Neural-network predictions for materials that may not exist (not calculations).

SrGeO3/Sr0.5Pb0.5Zr0.5Sn0.5O3 heterojunction grown on LSAT(001) by an ML model of a dielectric-dependent hybrid with spin–orbit coupling (remark: this method failed a lab check) => electron barrier from the first layer into the second 2.4 eV
Fe4IBr3N4 in P2/c by ML-r²SCAN+rVV10 => formation energy -0.2 eV per atom
yttrium(III) telluride (103) in Fddd, from the bulk band edges by ML-r²SCAN+rVV10 => ionization energy 5.1 eV
Ra7W4O19 in C2/m by ML-r²SCANh => static dielectric constant 33
amorphous Si67Mg33 oxynitride with 36% N by ML-r2SCAN (remark: a learned potential made the glass) => formation energy -2.2 eV/atom
In0.8125Ga0.1875As0.0625P0.9375/AlGaAs (Al content 68.75%) heterojunction grown on InP(001) by ML-HSE06 with spin–orbit coupling (remark: this method failed a lab check) => hole barrier from the first layer into the second -0.2 eV
KHgAsS3 in Cmce by ML-r²SCAN and r²SCAN+rVV10 => static dielectric constant 12
monolayer WSe2 on Re(0001) by ML-r²SCAN+rVV10 => unrelaxed work of separation 1.2 J/m²
KCaP3O9 in R-3m, (Ca_K + K_Ca) defect complex, charge: 0 by ML-r2SCAN => energy to exchange two nearby atoms 1.8 eV
SrAl2Te2S2 in R-3m by ML-r2SCAN => predicted band gap 2.7 eV
K5Nb(CN)8 in I-4 by ML-HSE06 => electronic permittivity 2.7
U2C2TaTe in P4mm by ML-r²SCAN+rVV10 => shear modulus 62 GPa